Compound	Space group	System	Functional	Remark	Ionisation energy [eV]
nickel ruthenium sulfide NiRuS4	P21/c	(010) facet, from the bulk band edges	ML-HSE06	-	5.6
cesium copper cobalt fluoride Cs2Cu3CoF10	P-1	(111) facet, from the bulk band edges	ML-r²SCAN+U	-	5.7
Sr2As2O7	C2/m	(010) surface, from the bulk band edges	ML-r2SCAN	-	5.6
calcium gallium nitride Ca6GaN5	P63/mcm	(10-12) facet, from the bulk band edges	ML-HSE06	-	3.3
magnesium iron tungsten oxide MgFeWO4	Cmcm	(010) facet, from the bulk band edges	ML-r²SCAN+U	-	5.8
silver chloride AgCl2	P43212	(102) facet, from the bulk band edges	ML-HSE06	-	7.8
zinc tin phosphide ZnSnP2	P-4m2	(100) facet, from the bulk band edges	ML-r2SCAN	-	5.3
strontium gallium molybdenum oxide Sr2GaMoO6	P21/c	(10-2) facet, from the bulk band edges	ML-HSE06	-	4.4
thallium bromide TlBr2	I41/a	(112) facet, from the bulk band edges	ML-r²SCAN+rVV10	-	6.9
Os2OCl8	C2/m	(31-1) facet, from the bulk band edges	ML-HSE06	-	7.7
calcium cadmium oxide Ca2CdO3	Pnma	(102) facet, from the bulk band edges	ML-HSE06	-	5.0
Ba2Ca3Nd4Zn5S16	Cmc21	(100) facet, from the bulk band edges	ML-HSE06	4f levels left out	5.6
Mn2FeSeO7	P21/c	(10-1) surface, from the bulk band edges	ML-HSE06	-	6.6
LuVO3	Pnma	(100) surface, from the bulk band edges	ML-HSE06	-	5.0
Cd3SrO4	R-3c	(11-20) surface, from the bulk band edges	ML-r²SCAN+U	-	4.8
Sr5Sb3H	P63/mcm	(21-30) facet, from the bulk band edges	ML-r²SCAN+rVV10	-	3.7